Formula; Symmetry; Functional; Result
FeZn2Al3HfO10; R3; ML-r2SCAN+U; electronic part of the relative permittivity (ε_el) 4.03
indium fluoride; P6/mmm; ML-hybrid DFT (HSE06); electronic part of the relative permittivity (ε_el) 1.99
BeGa6Te10; C2; ML-DFT (r2SCAN); ion-clamped dielectric constant (r²SCAN) 9.2
Nb2PrRbO7; R3m; ML-DFT (r2SCAN); electronic part of the relative permittivity (ε_el) 4.59
Al2HgS4; I-4; ML-DFT (r2SCAN); ion-clamped dielectric constant (r²SCAN) 5.24
Ba2P2O7; P42/mnm; ML-hybrid DFT (HSE06); electronic part of the relative permittivity (ε_el) 2.58
C20H18O8; P-1; ML-r2SCANh; electronic part of the relative permittivity (ε_el) 2.90
Hg7Cd7ZnMgTe16; P63mc; ML-hybrid DFT (HSE06); electronic part of the relative permittivity (ε_el) 8.4
Mo2Zr3O12; Pbcn; ML-DFT (r2SCAN); electronic part of the relative permittivity (ε_el) 3.45
Ca3Ga2S6O18; R-3c; ML-hybrid DFT (HSE06); electronic part of the relative permittivity (ε_el) 2.78
Pb2Ca2Ba7Se11; P-1; ML-hybrid DFT (HSE06); electronic part of the relative permittivity (ε_el) 5.73
S5As11; P1; ML-hybrid DFT (HSE06); electronic part of the relative permittivity (ε_el) 7.19
Na4CdTeO6; P-1; ML-r2SCAN+U and HSE06; electronic part of the relative permittivity (ε_el) 3.07
hexagonal monocalcium aluminate; -; ML-hybrid DFT (HSE06); electronic part of the relative permittivity (ε_el) 2.66
barium metavanadate; P21/c; ML-DFT (r2SCAN); electronic part of the relative permittivity (ε_el) 5.20
cubic Cu3B7O13Cl; -; ML-r2SCAN and HSE06; electronic part of the relative permittivity (ε_el) 3.29
W2UNa2O10; P-1; ML-r2SCAN+U and HSE06; electronic part of the relative permittivity (ε_el) 3.62
VRaS3; Cmc21; ML-r2SCAN and r2SCAN+rVV10; electronic part of the relative permittivity (ε_el) 7.04
YPSe2; Pmn21; ML-r2SCAN and r2SCAN+rVV10; electronic part of the relative permittivity (ε_el) 9.2
BaNi2(AsO4)2; Pc; ML-hybrid DFT (HSE06); electronic part of the relative permittivity (ε_el) 3.28
CrAlInF6; Cm; ML-r2SCAN and r2SCAN+rVV10; electronic part of the relative permittivity (ε_el) 2.67
radium chloride; I41/a; ML-HSEsol; electronic part of the relative permittivity (ε_el) 2.88
Ca2K2SiS3O2; R3c; ML-DFT (r2SCAN); ion-clamped dielectric constant (r²SCAN) 3.47
LiYPO4F; C2/m; ML-hybrid DFT (HSE06); electronic part of the relative permittivity (ε_el) 2.71
La3Lu3As2O12; Cmc21; ML-hybrid DFT (HSE06); electronic part of the relative permittivity (ε_el) 3.90
La6Ge3S14; R-3; ML-DFT (r2SCAN); electronic part of the relative permittivity (ε_el) 6.89
LuCrO4; P2/c; ML-HSE06, on the structure from r2SCAN; electronic part of the relative permittivity (ε_el) 5.28
InGaAcN3; Cc; ML-DFT (r2SCAN); electronic part of the relative permittivity (ε_el) 6.94
Ba21Si14P30; Pbam; ML-r2SCAN and r2SCAN+rVV10; electronic part of the relative permittivity (ε_el) 8.7
Be3TeSe2; Cmc21; ML-DFT (r2SCAN); ion-clamped dielectric constant (r²SCAN) 6.04
BaB2C2; I4/mcm; ML-hybrid DFT (HSE06); electronic part of the relative permittivity (ε_el) 10.8
NaEuSe2O8; P1; ML-hybrid DFT (HSE06); electronic part of the relative permittivity (ε_el) 2.86